GeBiS [Pnna] / ML-r2SCAN+rVV10 / universal anisotropy index 2.64